Ni2MnPrGe2 (space group R-3m) / ML-r2SCAN (remark: 4f moments left out) / largest local moment: 3.8 μ_B
BaMgGe2O6 (space group Cmcm) / ML-r2SCAN / B/G: 2.1